These calculated values have been blurred a little, so none is exact

{"compound": "diamond", "system": "Mg at a site normally held by C immediately neighbouring one Sn atom in place of a host C atom", "method": "approximate HSE06", "pair binding energy (Mg_C(0) + Sn_C(0) → Mg_C–Sn_C(0)) [eV]": 5.55}